# Surrogate-model predictions for possibly hypothetical materials

When a film of Ba2CaWO6(112) on hexagonal Si3N4(0001) is calculated with ML-r²SCAN+rVV10 with HSE06 band edges, the VBO (Ba2CaWO6 relative to Si3N4) is -2.25 eV. We ran ML-r²SCAN+rVV10 with HSE06 band edges on a film of SrHfO3(001) on Tb2O2Te(101) (remark: 4f levels left out) and found that its VBO (SrHfO3 relative to Tb2O2Te) is -2.96 eV. When a film of LiZnP(110) on Bi2Al4O9(001) is calculated with ML-r²SCAN+rVV10 with HSE06 band edges, the VBO (LiZnP relative to Bi2Al4O9) is 2.48 eV. We ran ML-r²SCAN+rVV10 with HSE06 band edges on a film of Mg4Nb2O9(0001) on RbYS2(10-14) and found that its VBO (Mg4Nb2O9 relative to RbYS2) is -2.11 eV. When a film of MgTiO3(01-12) on trigonal GeO2(10-10) is calculated with ML-r²SCAN+rVV10 with HSE06 band edges, the VBO (MgTiO3 relative to GeO2) is 0.67 eV. We ran ML-r²SCAN+rVV10 with HSE06 band edges on a film of CdCN2(11-20) on MnPS3(001) and found that its VBO (CdCN2 relative to MnPS3) is 1.54 eV. We ran ML-r²SCAN+rVV10 with HSE06 band edges on a film of InGaP2(100) [zincblende (110)] on CsF(110) and found that its VBO (InGaP2 relative to CsF) is 4.12 eV. We ran ML-r²SCAN+rVV10 with HSE06 band edges on a film of RuIn3(101) on Ag3PSe4(010) and found that its VBO (RuIn3 relative to Ag3PSe4) is 0.68 eV. We ran ML-r²SCAN+rVV10 with HSE06 band edges on a film of SiO2(101) (I-42d) on BaS3(101) and found that its VBO (SiO2 relative to BaS3) is -3.80 eV. When P-3m1 CaCd2As2(0001) on I-42d CuGaSe2(101) is calculated with ML-r²SCAN+rVV10 with HSE06 band edges, the VBO (CaCd2As2 relative to CuGaSe2) is 0.71 eV. When Cmcm AgCuS(110) on Pm-3m BaSnO3(110), fit 2 is calculated with ML-r²SCAN+rVV10 with HSE06 band edges, the VBO (AgCuS relative to BaSnO3) is 2.54 eV. When a film of AlInP2(001) [zincblende (100)] on Cu2CdGeSe4(001) is calculated with ML-r²SCAN+rVV10 with HSE06 band edges, the VBO (AlInP2 relative to Cu2CdGeSe4) is 0.30 eV. We ran ML-r²SCAN+rVV10 with HSE06 band edges on a film of NaCl(100) on Ca5P3O12F(11-20) and found that its VBO (NaCl relative to Ca5P3O12F) is 0.04 eV. When a film of Ba2PbO4(110) on rhombohedral LaAlO3(01-12), coincidence cell 3 is calculated with ML-r²SCAN+rVV10 with HSE06 band edges, the VBO (Ba2PbO4 relative to LaAlO3) is -0.30 eV. When Pm-3m BaSnO3(110) on F-43m CdTe(110), fit 2 is calculated with ML-r²SCAN+rVV10 with HSE06 band edges, the VBO (BaSnO3 relative to CdTe) is -2.31 eV. When P63mc AlN(11-20) on P-3m1 Ag2BaS2(0001) is calculated with ML-r²SCAN+rVV10 with HSE06 band edges, the VBO (AlN relative to Ag2BaS2) is -0.75 eV.